Output of a DFT surrogate for real and hypothetical materials.

ML-r2SCAN run on ScNb2Ge6 [P6/mmm] finished: room-temperature resistivity = 42 μΩ cm
ML-r2SCAN run on Ti2Nb3C [C2] finished: room-temperature resistivity = 101 μΩ cm
ML-r2SCAN run on ClCrPd [P42/mmc, tetragonal] finished: room-temperature resistivity = 52 μΩ cm
ML-r2SCAN run on Al7Ca2Zn [P-4m2, tetragonal] finished: room-temperature resistivity = 18 μΩ cm
ML-PBEsol run on Ca2MnO6V [P21/c, monoclinic] finished: room-temperature resistivity = 54 μΩ cm
ML-r2SCAN run on Ca2In17 [P21/m, monoclinic] finished: room-temperature resistivity = 47 μΩ cm
ML-r2SCAN run on AgAuSiSr [P321, trigonal] finished: room-temperature resistivity = 43 μΩ cm
ML-r2SCAN run on Rh2SiTm2 [P42/mnm, tetragonal] finished: room-temperature resistivity = 75 μΩ cm
ML-r2SCAN run on Na2Sc3Se6 [C2/m, monoclinic] finished: room-temperature resistivity = 61 μΩ cm
ML-r2SCAN run on As4Cu6Ga15Sr5 [P21/m, monoclinic] finished: room-temperature resistivity = 52 μΩ cm
ML-PBEsol run on Na4SrCa3Pd2 [C2/m] finished: room-temperature resistivity = 14 μΩ cm
ML-r2SCAN run on LaPd2Pt2Sn2Sr [R3m, rhombohedral] finished: room-temperature resistivity = 26 μΩ cm
ML-PBEsol run on Rb3Sn7 [Cmmm, orthorhombic] finished: room-temperature resistivity = 77 μΩ cm
ML-PBEsol run on ScTe (scandium monotelluride) [P63/mmc, hexagonal] finished: room-temperature resistivity = 53 μΩ cm
ML-r2SCAN run on NbRh2Zn [I4/mmm, tetragonal] finished: room-temperature resistivity = 14 μΩ cm
ML-PBEsol run on AlCo2Ru [Ibam, orthorhombic] finished: room-temperature resistivity = 24 μΩ cm
ML-r2SCAN run on AgC2Fe2PtTi2Zr2 [P4/mmm, tetragonal] finished: room-temperature resistivity = 40 μΩ cm
ML-r2SCAN run on FeGe2Mn3 [C2/m, monoclinic] finished: room-temperature resistivity = 92 μΩ cm
ML-r2SCAN run on C4ScV5 [C2/m, monoclinic] finished: room-temperature resistivity = 81 μΩ cm
ML-r2SCAN run on Ga2Ge3LaNi8 [P4/mmm, tetragonal] finished: room-temperature resistivity = 35 μΩ cm
ML-r2SCAN run on GePrRu [P4/nmm, tetragonal] finished: room-temperature resistivity = 59 μΩ cm
ML-r2SCAN run on Al3Pd2Yb [P6/mmm, hexagonal] finished: room-temperature resistivity = 15 μΩ cm
ML-PBEsol run on Co2Pd [P-3m1, trigonal] finished: room-temperature resistivity = 3.3 μΩ cm
ML-r2SCAN run on AuSr [Pnma, orthorhombic] finished: room-temperature resistivity = 25 μΩ cm